Approximate values: calculated results with some random noise added.

Next is Sn migration by the vacancy mechanism in ZrN (Fm-3m, rock-salt, on Zr's site, paired with a vacancy of Zr), where approximate DFT-r2SCAN puts the top of the highest hop in which the guest moves at 1.44 eV.
Modelling substitutional Sc on the Al or Ga site at the AlN/GaN(0001) heterointerface (2.85·10¹⁴ at./cm²) with approximate DFT-r2SCAN, one finds that the shift of the band offsets (AlN less GaN) is 0.0 eV.
Approximate DFT-r2SCAN puts the segregation energy (from the interior of AlN) for bismuth substituted for nitrogen at the interface of AlN grown on GaN(0001) (2.85·10¹⁴ at./cm²) at about -2.08 eV.
Question: For W Σ3(111) with H_i at GB site 1, what is the segregation energy per defect in approximate r²SCAN (Ansatz, on a learned potential's structure, grain ang: 16, mesh ang: 32, relaxed ang: 11)? Answer: about -0.8 eV.
In approximate r²SCAN+rVV10 with HSE06 band edges, the electron barrier associated with the cubic HoTl(100)/skutterudite IrAs3(100) contact (remark: this method failed a lab check: a barrier's change between two metals on one substrate; 4f levels left out) is 0.95 eV.
Approximate DFT-r2SCAN puts the upper bound on the migration barrier (in all three dimensions) for C migration by the interstitial mechanism in ZnO (P63mc, wurtzite, charge +2) at about 1.51 eV.
The short answer is that the approximate DFT-r2SCAN lowest energy found relative to the nearest pair (charge +2, 3.73 Å apart) for a Cd substitutional on Ga next to a vacant N site in hexagonal gallium mononitride is 0.9 eV.
Approximate DFT-r2SCAN puts the activation energy of diffusion for Rh-vacancy-assisted migration of Rh-site Pd in fcc elemental rhodium at about 3.1 eV.
Estimated lowest energy found relative to the nearest pair (charge +1, 5.68 Å apart) for Bi at a substitutional site next to Sn at a substitutional site in diamond-cubic germanium (approximate DFT-r2SCAN): about -0.1 eV.
Method: approximate PBE0; property: binding energy (positive if they attract) (N_O(+5) + Ti_Hf(0) → N_O–Ti_Hf(+5)); structure: a N substitutional on O next to a Ti substitutional on Hf in ferroelectric orthorhombic hafnium(IV) oxide (remark: the host may rearrange around N_O–Ti_Hf(+5); the host may rearrange around N_O(+5); N_O(+5) may not be converged); value: 1.20 eV.
Approximate DFT-r2SCAN migration barrier (in all three dimensions) for Be migration by the interstitial mechanism in LaAlO3 (R-3c, rhombohedral, charge +2): 1.52 eV.
